Surrogate-model predictions

Formula	Functional	Remark	Result
ZnGa₂Se₄(100) (I-4)/In₂S₃(001) (I4₁/amd) stack	ML-predicted r²SCAN+rVV10	-	work of interfacial separation 0.2 J/m2
BN(0001) (P6₃/mmc)/CaCO₃(0001) (R-3c) stack	ML-predicted r²SCAN+rVV10	-	work of interfacial separation 0.3 J/m2
P63/mmc Mg(0001) on P213 PtAl(111)	ML-predicted r²SCAN+rVV10	-	work of interfacial separation 2.8 J/m2
ThSe(100) (Fm-3m)/Ir(110) (Fm-3m) stack	ML-predicted r²SCAN+rVV10	-	work of interfacial separation 3.9 J/m2
IrGe(001) (Pnma)/Bi₂Se₃(0001) (R-3m) stack	ML-predicted r²SCAN+rVV10	this method failed a lab check: work of separation	work of interfacial separation 0.6 J/m2
Cr(110)/MnP-structured PtSi(210)	ML-predicted r²SCAN+rVV10	this method has passed no lab check, and failed one on pairs that react	work of separation (WoS) 3.3 J/m2
Gd₃NbO₇(010) (Cmcm)/SrO(100) (Fm-3m) stack	ML-predicted r²SCAN+rVV10	-	work of interfacial separation 0.8 J/m2
Mg₄Ta₂O₉(0001) (P-3c1)/Sr₃P₂O₈(0001) (R-3m) stack	ML-predicted r²SCAN+rVV10	-	work of interfacial separation 1.7 J/m2